Machine-learning estimates, not calculations

Formula, Theory, Remark, Interface separation energy [J/m²]
cubic HoTl(100)/layered antiperovskite Na4OI2(001) junction, ML-r2SCAN+rVV10, this method failed a lab check: work of separation, 0.48